Surrogate-model predictions

R-3m B₁₃C₂(0001) on P6₃/mmc InGaO₃(0001) | ML-predicted r2SCAN+rVV10 (remark: this method failed a lab check: work of separation) | work of separation 3.2 J/m²
P4/mmm FeNi(100) on Pm-3m ScPt(110) | ML-predicted r2SCAN+rVV10 | work of separation 3.1 J/m²
C2/m NbAs₂(10-1) on Im-3m K(110) | ML-predicted r2SCAN+rVV10 | work of separation 1.3 J/m²
P6/mmm La10Si8O3(10-10) on Cmcm YGe(111) | ML-predicted r2SCAN+rVV10 | work of separation 1.7 J/m²
P-3m1 La₂O₃(0001) on C2/c BiVO₄(110) | ML-predicted r2SCAN+rVV10 | work of separation 0.9 J/m²
P2₁/c Ba₃P₁₄(010) on Fm-3m NaI(100) | ML-predicted r2SCAN+rVV10 | work of separation 0.2 J/m²
C2/m NbSb₂(001) on Fm-3m Ag(111) | ML-predicted r2SCAN+rVV10 | work of separation 2 J/m²
I-4 ZnGa₂Te₄(100) on P6₃/mmc LaSeF(10-10) | ML-predicted r2SCAN+rVV10 | work of separation 0.3 J/m²
Im-3m Ta(110) on I4/mcm CuAl₂(211) | ML-predicted r2SCAN+rVV10 | work of separation 4.1 J/m²
Pa-3 CuS₂(100) on Cmcm ScGe(010) | ML-predicted r2SCAN+rVV10 | work of separation 2.1 J/m²
P6₃/mmc Lu(0001) on Pa-3 ZnSe₂(110) | ML-predicted r2SCAN+rVV10 (remark: this method failed a lab check: work of separation) | work of separation 3.6 J/m²
Ir(111)/Ta₂C(01−11) interface | ML-predicted r2SCAN+rVV10 (remark: this method has passed no lab check, and failed one on pairs that react) | work of separation 5 J/m²